Machine-learning estimates, not calculations

Task: estimate the surrogate r2SCAN+rVV10 result for CaSnF$_{6}$(11-20) on Ba$_{2}$PbO$_{4}$(001).
Answer: interfacial work of separation 0.8 J/m^2

Task: estimate the surrogate r2SCAN+rVV10 result for I4/mmm In(110) on P-3m1 SiTe2(0001).
Answer: interfacial work of separation 0.7 J/m^2

Task: estimate the surrogate r2SCAN+rVV10 result for CaSc$_{2}$O$_{4}$(001) on Ag$_{2}$O(100).
Answer: interfacial work of separation 1.6 J/m^2

Q: What does surrogate r2SCAN+rVV10 give for CuZn(110)/PtSi(111) (remark: this method has passed no lab check, and failed one on pairs that react)?
A: The interfacial work of separation is 2.5 J/m^2.

Task: estimate the surrogate r2SCAN+rVV10 result for Sn(100) on MgSiAs$_{2}$(110) (remark: this method failed a lab check: work of separation).
Answer: interfacial work of separation 0.8 J/m^2

Task: estimate the surrogate r2SCAN+rVV10 result for Im-3m W(110) on R-3m SmSI(0001) (remark: this method failed a lab check: work of separation).
Answer: interfacial work of separation 0.5 J/m^2

Task: estimate the surrogate r2SCAN+rVV10 result for PdGe(101) on Cs(100).
Answer: interfacial work of separation 1.2 J/m^2

Task: estimate the surrogate r2SCAN+rVV10 result for Yb(111) on V$_{2}$GaC(0001).
Answer: interfacial work of separation 2.7 J/m^2

Task: estimate the surrogate r2SCAN+rVV10 result for Ni$_{3}$Si(110) on PtCoO$_{2}$(11-20).
Answer: interfacial work of separation 3.1 J/m^2

Q: What does surrogate r2SCAN+rVV10 give for Ti$_{2}$O$_{3}$(01-12) on InTe(111)?
A: The interfacial work of separation is 0.9 J/m^2.

Task: estimate the surrogate r2SCAN+rVV10 result for Al(111) on GdScO$_{3}$(110) (remark: this method failed a lab check: work of separation).
Answer: interfacial work of separation 1.4 J/m^2

Task: estimate the surrogate r2SCAN+rVV10 result for TaO$_{2}$(100) on Sr$_{4}$P$_{2}$O(101) (remark: this method failed a lab check: work of separation).
Answer: interfacial work of separation 1 J/m^2